Crystal; Functional; Remark; Effective workfunction Φ_eff [eV]
SiO2 covered by Pt3Mo; ML-DFT (r2SCAN); "a learned potential made the glass; this method failed a lab check"; 4.88
Al3Ag on amorphous SiO2; ML-DFT (r2SCAN); "a learned potential made the glass; this method failed a lab check"; 3.90
Al2O3 covered by crystalline Al3Zn; ML-DFT (r2SCAN); "a learned potential made the glass; this method failed a lab check"; 3.61
HfSiO4 covered by Sr, interfacial oxygen 2 nm⁻²; ML-DFT (r2SCAN); "a learned potential made the glass; this method failed a lab check"; 3.67